Estimates, from a fitted model

Columns: ML-estimated elastic constant C11 [gigapascals]; ML-estimated atomic volume [Å³]; ML-estimated rigidity [GPa]; ML-estimated thermal conductivity [W/(m K)]; ML-estimated Debye temperature [K]
Ta0.18W0.82, 477 16.1 146 125 360
K0.95Cs0.05, 4.12 78 0.97 63 83
Si3As4, 83 22 32.0 9.1 320
Eu2Sc2O7, 287 12.4 79 5.1 470
AgNi3P3 [Ia-3d], 224 13.5 53 20.7 350
praseodymium borate, 181 12.1 55 2.66 460
CeMg5Rh, 90 22 28.6 17.9 300
In0.02Mg1.98Sn, 80 26 30.2 5.2 330
Al0.5Pt3.5, 327 14.8 74 36.3 250
ErRu4Sb12, 176 23 52 2.28 260
Cl3K5O16S, 27.5 15.8 8.7 1.08 250
Be0.4Cd0.6Se, 87 23 23.6 2.29 240
K5Fe2Cl9, 35.8 27 9.7 1.21 220
CaMg(ZrO3)2, 307 11.9 92 3.70 590
YbMn3, 117 17.1 48.2 4.72 290
SrLiF3, 132 11.7 47.1 3.51 470